ML estimates for possibly hypothetical materials

Within ML-r2SCAN+U, triclinic Co8F4O16P3V [#1] is found to have a lowest energy among non-FM spin configurations, referenced to FM of -9 meV per magnetic atom.